Output of a DFT surrogate for known or invented materials (not calculations)

1. ZnHo2S4 (Pnma, No. 62), Ho self-interstitial (Ho_i): ML-DD-RSH-CAM (remark: further charges may be stable; 4f levels left out) (1+/0) defect level above the top of the valence band 3.7 eV
2. amorphous Si87P8Ge5 oxide: ML-r2SCAN with HSE06's shift (remark: a learned potential made the glass; this method failed a lab check) predicted Tauc gap 6.8 eV
3. Sr7Ta12O40 (I4/mcm, No. 140): ML-DFT-r2SCAN predicted Eg 0.0 eV
4. PdPb2 in contact with ZnO (10-10): ML-DFT-r2SCAN γ_int 0.9 J m-2
5. a-Ga0.09Ge0.91: ML-r2SCAN+rVV10 (remark: a learned potential made the glass) elastic modulus (E) 80 GPa
6. a-As0.03Te0.73Se0.24: ML-r2SCAN with HSE06's shift (remark: a learned potential made the glass; this method failed a lab check) predicted Tauc gap 0.6 eV
7. Ba6SP2O (P21/c): ML-DFT-HSE06 predicted Eg 0.0 eV
8. TcGd3O7 (Amm2, No. 38), (010) slab, from the bulk band edges: ML-r2SCAN+rVV10 ionization potential (IP) 4.0 eV
9. Ag2KCs3H6 (P-3m1, No. 164): ML-DFT-HSE06 predicted Eg 2.9 eV
10. hafnium in aluminum at 550 K: ML-DFT-r2SCAN free energy of solute segregation to grain boundaries -0.3 eV
11. amorphous Si17Ge19Se49S15: ML-r2SCAN+rVV10 (remark: a learned potential made the glass) elastic modulus (E) 16 GPa
12. RuGa in contact with GaP (001): ML-DFT-r2SCAN γ_int 0.8 J m-2
13. Lu2OS2 (Cm, No. 8), (110) slab, from the bulk band edges: ML-DFT-HSE06 ionization potential (IP) 6.3 eV
14. KRbNaMoF6 (Pnn2): ML-r2SCAN+U B0 39 GPa
15. Lu2CaSrO5 (P2_1, No. 4): ML-DFT-r2SCAN predicted Eg 3.9 eV
16. Sc2MnIr5B2 (P4/mbm): ML-DFT-r2SCAN electrical resistivity at 300 K 44 μΩ cm
17. NaGaSe2 (P63/mmc), (0001) surface: ML-r2SCAN+rVV10 ionization potential (IP) 3.1 eV
18. a-Y0.77Li0.12Nb0.11O1.49: ML-r2SCAN+rVV10 (remark: a learned potential made the glass) formation energy per atom -3.6 eV per atom
19. CsHf2Ta3O12 (R-3c, No. 167), at a temperature of 300 K: ML-DFT-r2SCAN isotopically pure κph 2.2 W/(m K)
20. I4_1/amd ScVO4 (100) deposited on F-43m CdTe (110): ML-r2SCAN+rVV10 (remark: this method failed a lab check) work of interfacial separation 0.3 J m-2
21. LiPr2Rh2 (Immm), neutral Rh vacancy, Rh-rich: ML-DFT-PBEsol defect formation energy 1.5 eV
22. Rb2Se2 (P-62m), N on Se's site: ML-DFT-HSE06 (remark: further charges may be stable) (0/1-) defect level above the top of the valence band 1.9 eV
23. GdSO3·3H2O (P212121): ML-DFT-HSE06 predicted Eg 6.1 eV
24. B3PO6 (C2, No. 5): ML-DFT-HSE06 electronic contribution to the dielectric constant 2.6
25. Al0.375Ga0.625As0.875Sb0.125/AlAs heterostructure grown on InP(001): ML-HSE06 + spin-orbit coupling (remark: this method failed a lab check) VBM of Al0.375Ga0.625As0.875Sb0.125 relative to AlAs 0.5 eV
26. Fe2InRb3Se6 (I-4, No. 82), Se-site Cl (Cl_Se): an ML model of the study of a defect (r2SCAN+rVV10, against HSE06's band edges) (remark: further charges may be stable) defect formation enthalpy at mid-gap EF under the growth conditions most favourable to the defect 0.9 eV
27. IrNaKF6 (P312, No. 149): ML-DFT-r2SCAN electronic part of the relative permittivity at the r²SCAN level 2.2
28. HfGaOs2 (Fm-3m): ML-r2SCAN+rVV10 B0 254 GPa
29. Cr2Se2S (C2/c): ML-G0W0 with spin-orbit coupling predicted Eg 0.8 eV
30. VRhAl5 (P4/mmm): ML-DFT-r2SCAN rigidity modulus 73 GPa
31. Ba2LaAg5S6 (C2/m), Mg on La's site: ML-DFT-HSE06 (remark: further charges may be stable) (0/1-) defect level above the top of the valence band 0.1 eV
32. I4/mcm CuAl2 (101) deposited on P6_3/mmc Mg (0001): ML-r2SCAN+rVV10 (remark: this method failed a lab check) work of interfacial separation 1.7 J m-2